The following values are all machine-learning estimates of the named functional's results, rather than calculations or measurements. Some random noise has been added.

With surrogate DFT-HSE06, the defect-pair binding energy (all species neutral, positive for attraction) for Bi occupying one S site next to one N atom in place of a host S atom in single-layer MoS$_{2}$ is 1.2 eV.
For the complex binding energy (neutral pair from neutral constituents, positive if bound) of the Sn–Na complex (Sn_Ge–Na_i) in zinc-blende SiGe (long-range-ordered alloy), surrogate DFT-HSE06 yields 0.3 eV.
Result for Re incorporated on the Ga sublattice complexed with an interstitial F atom (Re_Ga–Fᵢ) in ZnGaInO₄ (P2/m, No. 10, ordered alloy phase), surrogate DFT-HSE06 level, association energy (> 0 is attractive) for neutral defects: 2.7 eV.
The E_bind for neutral defects (positive if bound) that surrogate DFT-HSE06 assigns to a vacancy of Ge next to Mg on Ge's site in diamond-cubic Ge (Fd-3m) is 2.2 eV.
Question: For YGe on Si (001) with one N atom in place of a host Si atom at the interface (remark: an idealized interface), what is the segregation energy (final minus initial energy as the dopant leaves the semiconductor interior for the best interface site) in surrogate DFT-r2SCAN? Answer: -2.2 eV.
[surrogate DFT-HSE06] The binding energy (positive if they attract) (between neutral defects) for the Va_O–Ga_La complex in rhombohedral LAO (#167) is 1.3 eV.
In this work, the pair binding energy for a vacancy on the Te sublattice in single-layer MoTe$_{2}$ after capturing an added Ni atom on top of the layer (remark: all defects neutral) at the surrogate DFT-HSE06 level is about 1.5 eV.
For Au (111) on Mo-terminated A15-type Mo$_{3}$Si (001) with 7.0e14 atoms/cm² of Cl where the two meet (remark: this method has passed no lab check, and failed one on pairs that react), we find the surrogate r2SCAN+rVV10 work of separation to be about 0.4 J/m2.
With exchange and correlation described by surrogate DFT-HSE06, the binding energy (positive if they attract) (between neutral defects) for a nearest-neighbor Bi_Ge–Be_Ge pair in germanium is 1.8 eV.
